Estimates, from a fitted model

compound | ML-estimated band gap [eV]
platinum iron sulfide Pt0.9215Fe0.0485S2 = 0.89
K2TeC2 = 2.97
AuBi2Se4Cl = 0.86
Zn0.2Eu0.8ZrS3 = 1.38
Na2Mg0.3Zn1.7S3 = 3.54
Ba2SiTe2Se2 = 2.13
FeMg3TlCo6S14 = 0.55
Cu(SmO3)2 = 1.54
europium iodide EuI3 = 1.71
Mg(AsO3)2 = 5.14
strontium cadmium antimonide Sr2CdSb2 = 0.90
Ni0.98Zn0.02O = 3.83
In0.91Ga0.1As0.09P0.9 = 1.37
tetragonal Ta2NiO5.7S0.3 (P4_2/mnm, tetragonal) = 3.24
Cs2CdSe2 = 3.13
strontium manganese hydride SrMnH9 = 2.68
Cd0.15Sr2.85CaRu2O9 = 1.17
Mg2TaN2.96O0.04 = 2.56
strontium bismuth sulfide SrBi4S7 = 1.01
potassium praseodymium sulfide KPr2S4 = 2.32
tetragonal Al0.0026Ga0.0234Ge0.969Mo0.005O2 (P4_2/mnm, tetragonal) = 4.57
Tl3SbO4 = 2.50
CuNi(CP)4 = 1.78
Nd1.67Sr0.33NiO4 = 3.17